Predictions of a model fitted to DFT for materials that may not exist (not calculations):

According to ML-r2SCAN+rVV10, an As(0001) contact to monolayer Sb2Te3 has a unrelaxed work of separation of 0.29 J/m².
At the ML-r2SCAN meta-GGA level, monoclinic Cs2SiFe4O9 (space group C2) shows a mean electron effective mass of 27.1 m_e.
According to ML-r2SCAN meta-GGA, orthorhombic ordered NiGe0.5Si0.5 (space group Pmn21) has a phonon-limited resistivity at 300 K of 10.2 μΩ cm.
At the ML-r2SCAN meta-GGA level, monoclinic Sr7Zn3Si2RuO8 (space group Cm) shows a plasma energy in r2SCAN of 1.47 eV.
According to ML-r2SCAN+rVV10, Pm-3m RuAl(100) on Pm-3m NdZn(100) (remark: this method failed a lab check) has a work of separation of 4.76 J/m².
At the ML-r2SCAN with HSE06 band edges level, a Re3Ge contact to GaN(000-1) (remark: this method failed a lab check) shows an electron barrier of 0.98 eV.
At the ML-HSE06 hybrid DFT level, hexagonal CsBa(CO3)F (space group P-62m) shows an estimated band gap of 5.84 eV.
According to ML-r2SCAN+rVV10, Ru(0001) on Ti-ended Ti2SnC(0001) (211 MAX structure) (remark: this method failed a lab check) has a work of separation of 5.67 J/m².